Na3B3O4(OH)4 (Cc); ML-r2SCAN+U and HSE06; static dielectric constant ε0: 6.08
CoRh2GeO6 (R3); ML-r2SCAN+U; electron effective mass: 1.87 m0
Cs2InHg3Te5 (P21); ML-r2SCAN+rVV10; estimated E_gap: 0.26 eV
LaAlO3/CaSn0.75Ge0.25O3 interface grown on NdGaO3(001); an ML model of a dielectric-dependent hybrid with spin–orbit coupling (remark: this method failed a lab check); conduction band offset Ec(second layer) − Ec(first layer): -1.11 eV
β-(In0.125Ga0.875)2O3/β-(In0.25Ga0.75)2O3 interface grown on β-Al1.5In0.5O3(010); an ML model of a dielectric-dependent hybrid with spin–orbit coupling (remark: this method failed a lab check); valence band offset Ev(first layer) − Ev(second layer): -0.08 eV
Sn2BiSbPt2(110) (Pnma); ML-r2SCAN+rVV10; E_surf: 0.85 J m-2
TiMo6Te8(100) (P-1); ML-RPBE; RPBE adsorption energy of C: 3.39 eV
Ca2HfO4 (P42/ncm); ML-r²SCAN; ε_inf: 3.66